| Formula | Symmetry | Case | Method | Remark | Result |
|---|---|---|---|---|---|
| AgTaxSb1−xO3 (x = 0.25)/PbSnxTi1−xO3 (x = 0.25) heterojunction (substrate: SrTiO3(001)) | - | - | an ML model of a dielectric-dependent hybrid+SOC | this method failed a lab check | electron barrier from the first layer into the second 0.84 eV |
| Bi7LaBa14P2 | P4/nmm, No. 129 | - | ML-r²SCAN | - | shear modulus 13.9 GPa |
| MnCuTlSe2 | P-1, No. 2 | (001) surface plane | ML-r²SCAN | - | ionization energy 3.76 eV |
| a-Si0.52Al0.22B0.13Zr0.13O1.05N0.52 | - | - | ML-r²SCAN | a learned potential made the glass | static dielectric constant 7.9 |